Surrogate-model predictions

crystal & case & theory & pair binding energy for EF at the CBM (positive = bound) [eV] \\
\hline
gallium mononitride & Zn_Ga-W_Ga complex & ML-estimated hybrid DFT (HSE06) & 0.3 \\